Values estimated by a neural network for known or invented materials:

When amorphous titanium zinc oxide (Ti$_{0.78}$Zn$_{0.22}$O$_{1.78}$) is calculated with ML-DFT (r2SCAN) (remark: a learned potential made the glass), the ε(0) is 28.7.
When amorphous In80W11Zr9 oxide is calculated with ML-DFT (r2SCAN) (remark: a learned potential made the glass), the ε(0) is 18.0.
When amorphous Lu38Te32Si30 oxide is calculated with ML-DFT (r2SCAN) (remark: a learned potential made the glass), the ε(0) is 11.4.
We ran ML-DFT (r2SCAN) on a-AlBON (26.4 at.% Al, 14.8 at.% B, 52.9 at.% O and 5.9 at.% N) (remark: a learned potential made the glass) and found that its ε(0) is 6.99.
We ran ML-DFT (r2SCAN) on amorphous tantalum niobium tungsten oxide (Nb/(Ta+Nb+W) = 0.43, W/(Ta+Nb+W) = 0.07) (remark: a learned potential made the glass) and found that its ε(0) is 20.2.
We ran ML-DFT (r2SCAN) on amorphous Hf62Pd38 oxide (remark: a learned potential made the glass) and found that its ε(0) is 18.2.
When amorphous Si34Ti59H7 at 2.418 g/cm³ is calculated with ML-DFT (r2SCAN) (remark: a learned potential made the glass), the ε(0) is 16.8.
We ran ML-DFT (r2SCAN) on amorphous phosphorus indium aluminum oxide (In/(P+In+Al) = 0.32, Al/(P+In+Al) = 0.14) (remark: a learned potential made the glass) and found that its ε(0) is 7.43.
When amorphous Si48In36Sn16 oxide is calculated with ML-DFT (r2SCAN) (remark: a learned potential made the glass), the ε(0) is 9.2.
We ran ML-DFT (r2SCAN) on amorphous Si57Ni43 oxynitride with 64% N (remark: a learned potential made the glass) and found that its ε(0) is 9.6.
When amorphous Al58P22Hf20 oxide is calculated with ML-DFT (r2SCAN) (remark: a learned potential made the glass), the ε(0) is 8.5.
When amorphous silicon zinc oxide (Si$_{0.89}$Zn$_{0.11}$O$_{1.89}$) is calculated with ML-DFT (r2SCAN) (remark: a learned potential made the glass), the ε(0) is 4.34.